Sr3Mg8BiSb3Te5 [Cmc21, orthorhombic] was studied in ML-r2SCAN, where its ε_∞ (r2SCAN) equals 7.34.

the LaNb3Ga2B4 (31-1) surface [C2/m, monoclinic] was studied in ML-RPBE, where its RPBE-calculated nitrogen adsorption energy ΔE_N* equals -1.48 eV.

A fluorine substitutional on selenium (FSe) in K2MgBe2Se4 [C2/m, monoclinic] was studied in ML-r2SCAN with HSE06 band edges (remark: further charges may be stable), where its trap level E_t − E_v (+/0) equals 2.83 eV.

Within ML-r2SCAN+rVV10, BaScAu2Mo2 [P-3m1] is found to have an E_f of -0.26 eV/atom.

Within ML-HSE06 with spin–orbit coupling, the In0.5625Al0.4375P–Al0.8125Ga0.1875As0.625P0.375 heterointerface grown on In0.0625Al0.9375P(001) (remark: this method failed a lab check) is found to have a barrier height for electrons going from In0.5625Al0.4375P to Al0.8125Ga0.1875As0.625P0.375 of -0.01 eV.

Within ML-r2SCAN, TaYAl [I-43m] (remark: without LO-TO splitting) is found to have a highest Γ-point phonon frequency of 311 cm^-1.

BaZn2Hg2S5 [Ima2, orthorhombic] was studied in ML-r2SCAN, where its isotopically pure average lattice thermal conductivity at room temperature (r2SCAN, BTE) equals 0.74 W/m·K.

C2/m MgV2O6(001) on I-42d CuInSe2(101), fit 2 was studied in ML-r2SCAN+rVV10 with HSE06 band edges, where its barrier height for holes going from MgV2O6 to CuInSe2 equals -2.64 eV.

the potassium iodate (10-10) surface [R3, rhombohedral] (from the bulk band edges) was studied in ML-HSE06, where its VBM depth below vacuum equals 6.48 eV.

Within ML-r2SCAN+rVV10, AuSnSe [Pca21] is found to have an intraband plasma frequency of 3.34 eV.

Within ML-r2SCAN with HSE06's shift, non-crystalline (TeO2)0.848(Nb2O5)0.087(WO3)0.065 (remark: a learned potential made the glass; this method failed a lab check) is found to have an estimated optical gap E_opt from Tauc extrapolation of 3.54 eV.

the In0.125Al0.875N–Al0.25Ga0.75N heterointerface grown on Al0.1875Ga0.8125N(10−10) was studied in ML-HSE06 with spin–orbit coupling (remark: this method failed a lab check), where its barrier height for electrons going from In0.125Al0.875N to Al0.25Ga0.75N equals -0.26 eV.